At the ML-DFT-r2SCAN level, Ag3 F5 (No. 12) shows a plasma frequency of 1.4 eV.

According to ML-DFT-r2SCAN, C1 O3 Ti3 (No. 11) has a plasma frequency of 2.3 eV.